Properties predicted by machine learning for known or invented materials:

| formula | symmetry | functional | predicted band gap [eV] |
|---|---|---|---|
| Cu1 Pd1 S3 Sb1 | P2_12_12_1, no. 19 | ML-HSE06 | 1.28 |
| O9 Sc1 Ta3 | C2/c, no. 15 | ML-GW (G₀W₀@r²SCAN) | 6.57 |